Calculated results with some random noise added

## beta-Ga2O3, S at a site normally held by O adjacent to the C_O substitutional defect
approximate HSE06 results
binding energy (positive if they attract) (Fermi level at the conduction band's bottom): 0.53 eV

## wurtzite GaN, Fe on Ga's site next to Li on Ga's site
approximate HSE06 results
binding energy when E_F lies at the valence band's top: 0.28 eV